Values estimated by a neural network for known or invented materials.

When Fe7Nb4Hf2(01-12) surface [R-3m] is calculated with ML-r²SCAN, the surface energy γ is 2.66 J/m².

We ran ML-r²SCAN+rVV10 on the (110) surface of NaLiSe [P4/nmm] and found that its surface energy γ is 0.51 J/m².

When Zr2GeTe(20-21) surface [P6_3/mmc] is calculated with ML-r²SCAN, the surface energy γ is 1.17 J/m².

We ran ML-r²SCAN on ScSr2SbO6(112) surface [I4/m] and found that its surface energy γ is 1.51 J/m².

We ran ML-r²SCAN on RbSbSiO5(320) surface [Pna2_1] and found that its surface energy γ is 1.17 J/m².

We ran ML-r²SCAN on the (201) surface of La8BiAl7O24 [P-1] and found that its surface energy γ is 1.31 J/m².

We ran ML-r²SCAN on La3Sn15Ge2Bi3Pb2S31(101) surface [P-1] and found that its surface energy γ is 0.26 J/m².

When the (131) surface of Ta2Ag [Fddd] is calculated with ML-r²SCAN, the surface energy γ is 2.11 J/m².

We ran ML-GGA-PBEsol on the (111) surface of YAl2Sn [P4/mmm] and found that its surface energy γ is 0.79 J/m².

We ran ML-r²SCAN on the (110) surface of KNaCsGaF6 [P42/mmc] and found that its surface energy γ is 0.44 J/m².

We ran ML-r²SCAN on ScAg2O4(111) surface [C2/c] and found that its surface energy γ is 1.06 J/m².

When the (010) surface of Au2CdSiSe4 [Pnnm] is calculated with ML-r²SCAN, the surface energy γ is 0.12 J/m².

When IrCa3O6(01-12) surface [R-3] is calculated with ML-r²SCAN, the surface energy γ is 1.12 J/m².

We ran ML-r²SCAN on the (001) surface of MgCdNi2O4 [I-42m] and found that its surface energy γ is 1.38 J/m².

We ran ML-r²SCAN+rVV10 on TiSr2Te2S2(010) surface [P2_1/m] and found that its surface energy γ is 0.45 J/m².

When DyO2H2Br(10-1) surface [P2_1/m] is calculated with ML-r²SCAN, the surface energy γ is 0.40 J/m².

When Rb2B12H12(201) surface [Fm-3] is calculated with ML-r²SCAN+rVV10, the surface energy γ is 0.18 J/m².

We ran ML-r²SCAN on the (010) surface of SmGeN3 [Pna21] and found that its surface energy γ is 1.45 J/m².

We ran ML-r²SCAN on Er6Ba9I2Br4O15(10-1) surface [C2/c] and found that its surface energy γ is 0.57 J/m².

When Sn4Y8S9(10-10) surface [P-3] is calculated with ML-r²SCAN, the surface energy γ is 0.72 J/m².

We ran ML-r²SCAN on Zn2Co21B6(100) surface [Fm-3m] and found that its surface energy γ is 2.48 J/m².

When SnAl4S7(010) surface [Pmn2_1] is calculated with ML-r²SCAN+rVV10, the surface energy γ is 0.49 J/m².

We ran ML-r²SCAN on YSmO3(012) surface [Pnma] and found that its surface energy γ is 1.33 J/m².

When the (001) surface of RbEr2Cu3S5 [Cmcm] is calculated with ML-r²SCAN+rVV10, the surface energy γ is 0.61 J/m².